Estimates from a network trained on simulations for real and hypothetical materials (not first-principles results)

ML-r2SCAN+rVV10 run on glassy (SiO2)0.864(La2O3)0.08(Al2O3)0.034(B2O3)0.023 (remark: a learned potential made the glass) finished: formation energy = -3.1 eV/atom